According to an ML model of a dielectric-dependent hybrid with spin–orbit coupling, PbHfO3/LaScxY1−xO3 (x = 0.75) (substrate: Sr0.5Pb0.5SnO3(001)) (remark: this method failed a lab check) has a valence band offset of the first layer with respect to the second layer of 0.79 eV.
At the ML model of a dielectric-dependent hybrid with spin–orbit coupling level, β-AlGaO3/β-Al0.25In0.5Ga1.25O3 (substrate: β-Al0.5Ga1.5O3(001)) (remark: this method failed a lab check) shows a valence band offset of the first layer with respect to the second layer of -0.37 eV.
At the ML model of a dielectric-dependent hybrid with spin–orbit coupling level, BaZrO3/PbSnO3 (substrate: Sr0.5Pb0.5Zr0.75Sn0.25O3(001)) (remark: this method failed a lab check) shows a valence band offset of the first layer with respect to the second layer of -0.83 eV.
At the ML model of a dielectric-dependent hybrid with spin–orbit coupling level, β-AlSc0.5Ga0.5O3/β-Al0.75Ga1.25O3 on β-Al0.5Ga1.5O3(010) (remark: this method failed a lab check) shows a valence band offset of the first layer with respect to the second layer of -0.06 eV.
At the ML model of a dielectric-dependent hybrid with spin–orbit coupling level, β-(AlxGa1−x)2O3 (x = 0.125)/β-Ga2O3 (substrate: β-Al0.25In0.25Ga1.5O3(−201)) (remark: this method failed a lab check) shows a valence band offset of the first layer with respect to the second layer of -0.01 eV.
At the ML model of a dielectric-dependent hybrid with spin–orbit coupling level, YGa0.25Sc0.75O3/K0.5Ag0.5TaO3 on Ba0.5Sr0.5HfO3(001) (remark: this method failed a lab check) shows a valence band offset of the first layer with respect to the second layer of -0.28 eV.
According to an ML model of a dielectric-dependent hybrid with spin–orbit coupling, NaTaO3/SrSnO3 (substrate: PrScO3(001)) (remark: this method failed a lab check) has a valence band offset of the first layer with respect to the second layer of 0.53 eV.
According to an ML model of a dielectric-dependent hybrid with spin–orbit coupling, SrZr0.5Sn0.5O3/Sr0.5Pb0.5Zr0.75Sn0.25O3 on SrSnO3(001) (remark: this method failed a lab check) has a valence band offset of the first layer with respect to the second layer of -1.34 eV.
According to an ML model of a dielectric-dependent hybrid with spin–orbit coupling, β-(InxGa1−x)2O3 (x = 0.25)/β-(InxGa1−x)2O3 (x = 0.125) (substrate: β-In0.25Ga1.75O3(010)) (remark: this method failed a lab check) has a valence band offset of the first layer with respect to the second layer of 0.05 eV.
According to an ML model of a dielectric-dependent hybrid with spin–orbit coupling, β-Al0.5Ga1.5O3/β-In0.5Ga1.5O3 on β-Al0.5Ga1.5O3(010) (remark: this method failed a lab check) has a valence band offset of the first layer with respect to the second layer of -0.02 eV.
At the ML model of a dielectric-dependent hybrid with spin–orbit coupling level, NaxAg1−xNbO3 (x = 0.5)/KTaxNb1−xO3 (x = 0.5) (substrate: K0.5Na0.5NbO3(001)) (remark: this method failed a lab check) shows a valence band offset of the first layer with respect to the second layer of 0.68 eV.
At the ML model of a dielectric-dependent hybrid with spin–orbit coupling level, K0.5Ag0.5TaO3/Sr0.5Ca0.5Sn0.25Ti0.75O3 on Sr0.5Pb0.5Zr0.25Ge0.75O3(001) (remark: this method failed a lab check) shows a valence band offset of the first layer with respect to the second layer of 0.35 eV.
According to an ML model of a dielectric-dependent hybrid with spin–orbit coupling, SrHfO3/KTaxNb1−xO3 (x = 0.75) (substrate: KTa0.75Nb0.25O3(001)) (remark: this method failed a lab check) has a valence band offset of the first layer with respect to the second layer of -0.25 eV.
At the ML model of a dielectric-dependent hybrid with spin–orbit coupling level, β-Al1.25In0.25Ga0.5O3/β-(AlxGa1−x)2O3 (x = 0.125) (substrate: β-Al0.5Ga1.5O3(010)) (remark: this method failed a lab check) shows a valence band offset of the first layer with respect to the second layer of -0.16 eV.
At the ML model of a dielectric-dependent hybrid with spin–orbit coupling level, LaAlO3/NaSbO3 (substrate: PbHf0.75Ti0.25O3(001)) (remark: this method failed a lab check) shows a valence band offset of the first layer with respect to the second layer of 0.59 eV.
At the ML model of a dielectric-dependent hybrid with spin–orbit coupling level, SrSnO3/BaTi0.25Ge0.75O3 on LaScO3(001) (remark: this method failed a lab check) shows a valence band offset of the first layer with respect to the second layer of -0.85 eV.
According to an ML model of a dielectric-dependent hybrid with spin–orbit coupling, BaxSr1−xTiO3 (x = 0.5)/KTaO3 (substrate: SrTiO3(001)) (remark: this method failed a lab check) has a valence band offset of the first layer with respect to the second layer of 0.54 eV.
At the ML model of a dielectric-dependent hybrid with spin–orbit coupling level, β-Ga2O3/β-(AlxGa1−x)2O3 (x = 0.125) (substrate: β-In0.25Al1.75O3(010)) (remark: this method failed a lab check) shows a valence band offset of the first layer with respect to the second layer of -0.03 eV.
At the ML model of a dielectric-dependent hybrid with spin–orbit coupling level, NaSbO3/LaxY1−xScO3 (x = 0.5) (substrate: PrScO3(001)) (remark: this method failed a lab check) shows a valence band offset of the first layer with respect to the second layer of -0.52 eV.
According to an ML model of a dielectric-dependent hybrid with spin–orbit coupling, SrZr0.25Ti0.75O3/Ba0.5Pb0.5TiO3 on PbSnO3(001) (remark: this method failed a lab check) has a valence band offset of the first layer with respect to the second layer of -0.68 eV.
At the ML model of a dielectric-dependent hybrid with spin–orbit coupling level, PbHfO3/BaHf0.5Sn0.5O3 on NdScO3(001) (remark: this method failed a lab check) shows a valence band offset of the first layer with respect to the second layer of 1.36 eV.
According to an ML model of a dielectric-dependent hybrid with spin–orbit coupling, β-Al0.75In0.5Ga0.75O3/β-In0.5Ga1.5O3 on β-Ga2O3(001) (remark: this method failed a lab check) has a valence band offset of the first layer with respect to the second layer of -0.04 eV.
According to an ML model of a dielectric-dependent hybrid with spin–orbit coupling, LaScO3/KTaO3 (substrate: Sr0.5Pb0.5HfO3(001)) (remark: this method failed a lab check) has a valence band offset of the first layer with respect to the second layer of -0.13 eV.
According to an ML model of a dielectric-dependent hybrid with spin–orbit coupling, NaTaxSb1−xO3 (x = 0.25)/NaSbO3 (substrate: KNb0.25Sb0.75O3(001)) (remark: this method failed a lab check) has a valence band offset of the first layer with respect to the second layer of 0.12 eV.